Task: estimate the ML-HSE06 result for a P vacancy in SrMn2AsP (I4mm) (remark: further charges may be stable).
Answer: (1+/0) thermodynamic transition level above the valence band edge 1.0 eV

Q: What does ML-r²SCAN give for BaV on amorphous SiO2 (remark: a learned potential made the glass)?
A: The ideal work of separation with unrelaxed surfaces is 2.6 J/m^2.

Q: What does ML-r2SCAN+rVV10 give for amorphous Si74Sr26 oxynitride with 36% N (remark: a learned potential made the glass)?
A: The Young's modulus is 96 GPa.

Task: estimate the ML-r2SCAN+rVV10 with HSE06 band edges result for Fd-3m Ag2MoO4(111) on Pm-3m BaSnO3(100).
Answer: valence band offset ΔEv (positive if lower in BaSnO3) 0.6 eV

Q: What does ML-r2SCAN+rVV10 give for Ca3Au2Sn3 (Cmcm)?
A: The formation energy from the elements is -0.8 eV atom⁻¹.

Task: estimate the ML-r2SCAN+rVV10 result for glassy Si0.56Zr0.25B0.19OxNy (N/(N+O) = 0.16) (remark: a learned potential made the glass).
Answer: mass density ρm 3.1 g/cm3

Q: What does ML-r²SCAN give for Sc and W on each other's sites in Sc6WO12 (R-3) (charge: 0)?
A: The formation energy of a close antisite pair is 1.4 eV.

Task: estimate the ML-r²SCAN result for Hg dissolved in Ag at 600 K.
Answer: GB segregation free energy -0.1 eV

Task: estimate the ML-r2SCAN with HSE06 band edges result for ScRh on β-Ga2O3(100) (remark: this method failed a lab check).
Answer: n-type SBH 0.1 eV

Q: What does ML-r²SCAN give for Ba3Pt3In (C2/m)?
A: The plasma frequency is 2.4 eV.

Task: estimate the ML-r²SCAN result for ScTi2SiC2 (R-3m).
Answer: shear modulus of elasticity 123 GPa

Task: estimate the ML-r2SCAN+rVV10 result for amorphous Sr82Zr18 oxide (remark: a learned potential made the glass).
Answer: formation energy E_f -3.1 eV atom⁻¹

Q: What does ML-r²SCAN give for BaMg2Au4(114) (I4/mmm)?
A: The γ_surf is 0.7 J/m^2.

Q: What does ML-r2SCAN+rVV10 give for K3Na5YTlBr12 (Cm)?
A: The effective hole mass is 2.8 m_e.

Task: estimate the ML-r²SCAN result for V2W2Cl9 (Fmmm).
Answer: K0 17 GPa

Task: estimate the ML-r2SCAN+rVV10 result for glassy TiO2-B2O3-TeO2 (21.8 mol% TeO2 and 21.2 mol% B2O3, balance TiO2) (remark: a learned potential made the glass).
Answer: formation energy E_f -2.6 eV atom⁻¹